At the ML-r2SCAN+rVV10 level, MnIr(110) on a TiSe(10-10) substrate (remark: this method failed a lab check) shows a separation work of 2.73 J/m^2.
At the ML-r2SCAN+rVV10 level, AgAlO₂(11-20) on an Y₂SiO₅(11-1) substrate (remark: this method failed a lab check) shows a separation work of 1.57 J/m^2.
According to ML-r2SCAN+rVV10, Mg₂GeO₄(111) on a TiGe₂(111) substrate (remark: this method failed a lab check) has a separation work of 2.13 J/m^2.
According to ML-r2SCAN+rVV10, cubic C(110) on a cubic GeTe(110) substrate, fit 2 (remark: this method failed a lab check) has a separation work of 2.41 J/m^2.
At the ML-r2SCAN+rVV10 level, Fm-3m Pd(110) on P-3m1 MgAl2C2(10-11) (remark: this method failed a lab check) shows a separation work of 2.73 J/m^2.
At the ML-r2SCAN+rVV10 level, Pd(111) on a MgO₂H₂(0001) substrate (remark: this method failed a lab check) shows a separation work of 0.50 J/m^2.
At the ML-r2SCAN+rVV10 level, C2/c Y2SiO5(10-1) on Cmcm SnSe(010) (remark: this method failed a lab check) shows a separation work of 0.49 J/m^2.
At the ML-r2SCAN+rVV10 level, YSe(100) on a CrSBr(001) substrate (remark: this method failed a lab check) shows a separation work of 0.95 J/m^2.
At the ML-r2SCAN+rVV10 level, BaO(100) on a SrS(100) substrate (remark: this method failed a lab check) shows a separation work of 0.55 J/m^2.
At the ML-r2SCAN+rVV10 level, FeGa₃(111) on a Cu(100) substrate, fit 4 (remark: this method failed a lab check) shows a separation work of 2.77 J/m^2.
At the ML-r2SCAN+rVV10 level, RuTe₂(111) on a Hf(10-11) substrate (remark: this method failed a lab check) shows a separation work of 3.62 J/m^2.
According to ML-r2SCAN+rVV10, Ta₂O₅(100) on a cubic TaN(100) substrate (remark: this method failed a lab check) has a separation work of 2.17 J/m^2.